formula	theory	remark	predicted Tauc gap energy ET [eV]
amorphous 83.1HfO₂-14.4SiO₂-2.6Y₂O₃ (mol%)	ML-r2SCAN with HSE06's shift	a learned potential made the glass; this method failed a lab check	5.61
amorphous Hf85Si8Zr7 oxide	ML-r2SCAN with HSE06's shift	a learned potential made the glass; this method failed a lab check	5.48
amorphous La92Hf8 oxynitride with 11% N	ML-r2SCAN with HSE06's shift	a learned potential made the glass; this method failed a lab check	3.38
amorphous 85.2Ta₂O₅-14.8PbO (mol%)	ML-r2SCAN with HSE06's shift	a learned potential made the glass; this method failed a lab check	4.54
amorphous La52Te41Bi7 oxide	ML-r2SCAN with HSE06's shift	a learned potential made the glass; this method failed a lab check	3.73
amorphous 82.4SiO₂-17.6Al₂O₃ (mol%)	ML-r2SCAN with HSE06's shift	a learned potential made the glass; this method failed a lab check	6.65
amorphous Si53Mg27B20 oxynitride with 76% N	ML-r2SCAN with HSE06's shift	a learned potential made the glass; this method failed a lab check	4.65
amorphous 80.7HfO₂-13.6Al₂O₃-3.4WO₃-2.3SiO₂ (mol%)	ML-r2SCAN with HSE06's shift	a learned potential made the glass; this method failed a lab check	4.81
amorphous 47.9HfO₂-19.8Al₂O₃-32.3SiO₂ (mol%)	ML-r2SCAN with HSE06's shift	a learned potential made the glass; this method failed a lab check	5.92
amorphous Ge4Se60Sn36	ML-r2SCAN with HSE06's shift	a learned potential made the glass; this method failed a lab check	0.92
amorphous 55B₂O₃-32Al₂O₃-13P₂O₅ (mol%)	ML-r2SCAN with HSE06's shift	a learned potential made the glass; this method failed a lab check	7.32
amorphous 65.3La₂O₃-34.7SiO₂ (mol%)	ML-r2SCAN with HSE06's shift	a learned potential made the glass; this method failed a lab check	5.33